Output of a DFT surrogate for real and hypothetical materials

Calculations on tetragonal Ni2SeS in I-42d, no. 122 with ML-DFT-r2SCAN yield a formation energy from the elements of -0.3 eV per atom.
Calculations on Pd2SiSe4 in Pnma with ML-r2SCAN and PBEsol+U yield a static k value of 13.
Calculations on crystalline Pd3Hf on amorphous HfO2 with 7 O/nm² between them with ML-DFT-r2SCAN (remark: a learned potential made the glass; this method failed a lab check) yield an EWF of 4.9 eV.
With ML-r2SCAN+rVV10 with HSE06 band edges, we obtain for Ce(001) in contact with ZnWO4(010) an electron injection barrier of 0.4 eV.
Calculations on a ZrAl3 contact on diamond(110) with ML-r2SCAN with HSE06 band edges (remark: this method failed a lab check) yield an electron injection barrier of 4.3 eV.
With ML-r2SCAN+rVV10, we obtain for Ta5Si3(110) grown on BaTe3(100) (remark: this method failed a lab check) a work of separation per unit area of 2.6 J m-2.
Calculations on tetragonal Sr2MgZn4In3 in P-4m2, no. 115 with ML-DFT-r2SCAN yield a formation energy from the elements of -0.3 eV per atom.
Calculations on a (010)-oriented surface of monoclinic Ta5WCrC5 in Cm, no. 8 with ML-DFT-r2SCAN yield a specific surface energy of 2.5 J m-2.
With ML-r2SCAN+rVV10 with HSE06 band edges, we obtain for R-3 La4Ti3O12(0001) on Pnma GeSe(001) a VBM of La4Ti3O12 relative to GeSe of -2.5 eV.
With ML-r2SCAN+rVV10, we obtain for triclinic SrMg3InSCl9 in P-1, no. 2 a formation energy from the elements of -2.1 eV per atom.
With ML-DFT-r2SCAN, we obtain for monoclinic Y4Fe4Ca in C2/m, no. 12 a predicted energy band gap of 0.0 eV.
With ML-r2SCAN+rVV10 with HSE06 band edges, we obtain for GeS(001)/4H SiC(11-20) a VBM of GeS relative to SiC of 0.8 eV.